The ML-estimated phononic thermal conductivity of RuAuLu equals 3.2 W/m·K.
The ML-estimated phononic thermal conductivity of Pd4SiP10 equals 18 W/m·K.
The ML-estimated phononic thermal conductivity of Cu9Ir2Ho equals 6.9 W/m·K.
The ML-estimated phononic thermal conductivity of LuLiO2 equals 2.4 W/m·K.